Surrogate-model predictions

When Ge on Mg's site next to interstitial C in MgO (space group Fm-3m) is calculated with ML-HSE06, the E$_{bind}$ (positive if bound) for (Ge$_\text{Mg}$-C$_\text{i}$)$^{-2}$ formed from Ge$_\text{Mg}^{0}$ + C$_\text{i}^{-2}$ is 2.02 eV.
We ran ML-estimated HSE06 on Mn migration by the interstitial mechanism in CdTe (space group F-43m) (zinc-blende, charge +1) and found that its migration barrier is 0.51 eV.
We ran surrogate HSE06 on Zr migration by the interstitial mechanism in WSe2 (space group P63/mmc) (bulk 2H, charge +4) and found that its migration barrier is 1.66 eV.
When a W dopant on an Al site paired with a N dopant on an O site in alpha-aluminium oxide (space group R$\bar{3}$c, rhombohedral) is calculated with surrogate HSE06, the E$_{bind}$ (positive if bound) for (N$_\text{O}$-W$_\text{Al}$)$^{-2}$ formed from N$_\text{O}^{-1}$ + W$_\text{Al}^{-1}$ is -0.04 eV.
When As on Al's site next to Mg on Al's site in wurtzite AlN (space group P63mc) is calculated with ML-HSE06 (remark: shallow levels aren't counted), the (+1/−1) defect level above the top of the valence band is 3.64 eV.
We ran ML-predicted HSE06 on Si on Hf's site next to Te on O's site in monoclinic HfO2 (space group P21/c) and found that its E$_{bind}$ (positive if bound) for Fermi level at the host's own trapped hole's level is 2.25 eV.
When diffusion of interstitial vanadium in zircon-type hafnium orthosilicate (5+ charge state) is calculated with surrogate r2SCAN, the migration barrier is 1.09 eV.
When a Sr dopant on a Ga site paired with a S dopant on an O site in monoclinic gallia is calculated with surrogate HSE06 (remark: shallow levels aren't counted), the (+1/−1) defect level above the top of the valence band is 2.16 eV.
We ran ML-predicted HSE06 on B on C's site next to interstitial F in 4H-SiC (space group P63mc) and found that its E$_{bind}$ (positive if bound) for E$_F$ at the CBM is -0.35 eV.
When a F dopant on an O site paired with a Ca dopant on an In site in cubic indium sesquioxide is calculated with surrogate HSE06 (remark: shallow levels aren't counted), the (+1/0) defect level above the top of the valence band is 0.33 eV.
When N migration by the interstitial mechanism in BAs (space group F-43m) (zinc-blende, charge 0) is calculated with ML-predicted r2SCAN, the migration barrier is 1.48 eV.
When a W dopant on a Ga site paired with a Mg dopant on an In site in CuAu-type In$_{0.5}$Ga$_{0.5}$As (chemically ordered alloy) is calculated with ML-predicted HSE06 (remark: shallow levels aren't counted), the (+1/0) defect level below the bottom of the conduction band is 0.18 eV.
When Na at an interstitial site paired with a B dopant on a Zr site in m-zirconium oxide is calculated with ML-estimated HSE06, the E$_{bind}$ (positive if bound) for Fermi level at the host's own trapped hole's level is 0.64 eV.
We ran ML-estimated HSE06 on Cd on Ga's site next to interstitial C in wurtzite GaN (space group P63mc) and found that its E$_{bind}$ (positive if bound) for (Cd$_\text{Ga}$-C$_\text{i}$)$^{+1}$ formed from Cd$_\text{Ga}^{-1}$ + C$_\text{i}^{+2}$ is 1.58 eV.
When diffusion of interstitial Zr in rhombohedral lithium metatantalate (4+ charge state) is calculated with ML-HSE06, the migration barrier is 3.52 eV.
When Li at an interstitial site paired with an As dopant on a Si site in α-quartz silicon dioxide (space group P3$_2$21, trigonal) is calculated with surrogate HSE06 (remark: shallow levels aren't counted), the (+2/+1) defect level above the top of the valence band is 2.83 eV.